At the ML-r2SCAN+rVV10 with HSE06 band edges level, KCl(110)/TeO2(100) shows a valence offset (film less substrate) of -0.63 eV. At the ML-r2SCAN+rVV10 with HSE06 band edges level, P63mc InN(0001)B on Pm-3m SrZrO3(100) shows a valence offset (film less substrate) of 0.85 eV. At the ML-r2SCAN+rVV10 with HSE06 band edges level, F-43m BeTe(110) on Fd-3m Si(100) shows a valence offset (film less substrate) of -0.49 eV. At the ML-r2SCAN+rVV10 with HSE06 band edges level, AlInN2(010) [wurtzite (10-10)]/NaTmS2(10-14) (remark: 4f levels left out) shows a valence offset (film less substrate) of 0.02 eV. According to ML-r2SCAN+rVV10 with HSE06 band edges, orthorhombic BaTiO3(010)/monoclinic Ga2O3(100) has a valence offset (film less substrate) of -0.22 eV. According to ML-r2SCAN+rVV10 with HSE06 band edges, Pnma SrHfO3(001) on P-3m1 CaMg2As2(10-11) has a valence offset (film less substrate) of -3.51 eV. According to ML-r2SCAN+rVV10 with HSE06 band edges, Cmcm AgCuS(010) on Ibam SiS2(010) has a valence offset (film less substrate) of 1.26 eV. At the ML-r2SCAN+rVV10 with HSE06 band edges level, CaCd2As2(0001)/Si(100) shows a valence offset (film less substrate) of 0.14 eV. At the ML-r2SCAN+rVV10 with HSE06 band edges level, Ca3AsN(110)/CaO(100) shows a valence offset (film less substrate) of 3.18 eV. According to ML-r2SCAN+rVV10 with HSE06 band edges, HgI2(001)/Ba3As2O8(0001) has a valence offset (film less substrate) of -0.23 eV. At the ML-r2SCAN+rVV10 with HSE06 band edges level, La2Hf2O7(110)/CaO(100) shows a valence offset (film less substrate) of -0.72 eV. According to ML-r2SCAN+rVV10 with HSE06 band edges, Cmcm CaSO4(100) on R-3m NaInS2(10-14) has a valence offset (film less substrate) of -2.65 eV. At the ML-r2SCAN+rVV10 with HSE06 band edges level, Fm-3m KF(100) on I4/m Ba2CaWO6(001) shows a valence offset (film less substrate) of -2.97 eV. According to ML-r2SCAN+rVV10 with HSE06 band edges, SrHfO3(010)/RbSmO2(10-14) (remark: 4f levels left out) has a valence offset (film less substrate) of 0.01 eV. At the ML-r2SCAN+rVV10 with HSE06 band edges level, MgB9N(0001)/PbSe3(101) (P-42_1m), lattice match 2 shows a valence offset (film less substrate) of -0.38 eV. At the ML-r2SCAN+rVV10 with HSE06 band edges level, I222 Ag2BaSnS4(001) on Pmc21 InGaN2(010) [wurtzite (10-10)] shows a valence offset (film less substrate) of 1.11 eV.